{"compound": "wolframite InNbO4", "system": "W substituting for Nb", "method": "ML-r2SCAN with HSE06 band edges", "remark": "further charges may be stable", "(0/+) defect level above the top of the valence band [eV]": 3.90}
{"compound": "C15H14N2OS", "space_group": "P-1", "system": "Cl substituting for S", "method": "ML-r2SCAN with HSE06 band edges", "remark": "further charges may be stable", "(0/+) defect level above the top of the valence band [eV]": 1.20}
{"compound": "Sr3Al3Ge2SbO14", "space_group": "P321", "system": "Se substituting for Sb", "method": "ML-r2SCAN with HSE06 band edges", "remark": "further charges may be stable", "(0/+) defect level above the top of the valence band [eV]": 3.29}
{"compound": "Sr2CaP2", "space_group": "Ibam", "system": "O substituting for P", "method": "ML-r2SCAN+rVV10 with HSE06 band edges", "remark": "further charges may be stable", "(0/+) defect level above the top of the valence band [eV]": 1.18}
{"compound": "ZnSiP2", "space_group": "I-42d", "system": "Si monovacancy", "method": "ML-r2SCAN with HSE06 band edges", "remark": "further charges may be stable", "(0/+) defect level above the top of the valence band [eV]": 0.78}
{"compound": "SrAgSF", "space_group": "P4/nmm", "system": "S monovacancy", "method": "ML-hybrid DFT (HSE06)", "remark": "further charges may be stable", "(0/+) defect level above the top of the valence band [eV]": 0.84}
{"compound": "AgCuCdSiSe4", "space_group": "I-4", "system": "Pm substituting for Cd", "method": "ML-r2SCAN with HSE06 band edges", "remark": "further charges may be stable; 4f levels left out", "(0/+) defect level above the top of the valence band [eV]": 1.36}
{"compound": "SiSeS", "space_group": "Cmmm", "system": "F on Se's site", "method": "ML-hybrid DFT (HSE06)", "remark": "further charges may be stable", "(0/+) defect level above the top of the valence band [eV]": 1.25}
{"compound": "Sr2Sn", "space_group": "Pnma", "system": "Sn monovacancy", "method": "ML-hybrid DFT (HSE06)", "remark": "further charges may be stable", "(0/+) defect level above the top of the valence band [eV]": 0.55}
{"compound": "low-pressure Mg3BN3", "system": "Si substituting for B", "method": "ML-r2SCAN with HSE06 band edges", "remark": "further charges may be stable", "(0/+) defect level above the top of the valence band [eV]": 0.53}
{"compound": "SrMg2Sb2", "space_group": "P-3m1", "system": "Mg interstitial", "method": "ML-r2SCAN+rVV10 with HSE06 band edges", "remark": "further charges may be stable", "(0/+) defect level above the top of the valence band [eV]": 1.34}
{"compound": "Y3InN4", "space_group": "Cmcm", "system": "Y interstitial", "method": "ML-r2SCAN with HSE06 band edges", "remark": "further charges may be stable", "(0/+) defect level above the top of the valence band [eV]": 1.52}
{"compound": "AgCd2GaSe4", "space_group": "I-42m", "system": "Mg substituting for Ga", "method": "ML-hybrid DFT (HSE06)", "remark": "further charges may be stable", "(0/+) defect level above the top of the valence band [eV]": 0.01}
{"compound": "AlN", "space_group": "P63mc", "system": "Pb substituting for Al", "method": "ML-hybrid DFT (HSE06)", "remark": "further charges may be stable", "(0/+) defect level above the top of the valence band [eV]": 3.56}
{"compound": "NaErS2", "space_group": "R-3m", "system": "Zr substituting for Er", "method": "ML-r2SCAN with HSE06 band edges", "remark": "further charges may be stable; 4f levels left out", "(0/+) defect level above the top of the valence band [eV]": 2.51}
{"compound": "SrPaF7", "space_group": "P21/m", "system": "W substituting for Pa", "method": "ML-DD-RSH-CAM", "remark": "further charges may be stable", "(0/+) defect level above the top of the valence band [eV]": 5.98}